Approximate values: calculated results with some random noise added.

Density functional theory with approximate r2SCAN puts the shift of the band offsets (Al0.25Ga0.75N less GaN) for B replacing Al or Ga at the interface of Al₀.₂₅Ga₀.₇₅N grown on GaN(0001) (areal density 2.85 × 10¹⁴ cm⁻²) at 0.00 eV.
The approximate r2SCAN result for the segregation energy (from the interior of Si) of Si₀.₇₅Ge₀.₂₅ on (001) Si with Be substitution for either Ge or Si at the interface (areal density 0.84 × 10¹⁴ cm⁻²) (remark: the alloy is an ordered stand-in) is about -0.26 eV.
In this work, the binding energy (positive if they attract) (between neutral defects) for a nitrogen–vacancy defect pair (N_O–V_O) in monoclinic HZO (HfZrO₄) (#7, ordered alloy structure) (remark: a level of N_O–v_O may be missing) at the approximate HSE06 level is about 2.50 eV.
With the approximate HSE06 functional, the segregation energy (from the interior of Si0.75Ge0.25) for Li as an interstitial at the interface of Si on Si0.75Ge0.25(001) (1.66×10¹⁴ per cm²) (remark: the alloy is an ordered stand-in) works out to about 0.04 eV.
Note on Mg on Al's site next to a vacancy of O in rhombohedral LaAlO3 (R-3c): transition level above valence band (0/-1) with approximate HSE06 is 4.07 eV.
The table lists the approximate r2SCAN with HSE06 band edges electron barrier for a film of CaSn₃ on ZnO(0001) (remark: this method failed its lab check) as about 0.2 eV.
For B on Ga's site next to O on As's site in zinc-blende GaAs (F-43m), we find the approximate HSE06 metastable transition level below conduction band (0/-1) to be 0.48 eV.
Within approximate HSE06, the binding energy (positive if they attract) (between neutral defects) for an yttrium–oxygen defect pair (Y_La–Oᵢ) in hexagonal lanthanum oxide (#164) comes to about 0.2 eV.
For the conduction offset (film less substrate) for tetragonal SnF₄(001) covered by tetragonal Bi₂O₂Se(101), the approximate r2SCAN+rVV10 with HSE06 band edges value is about 0.66 eV.
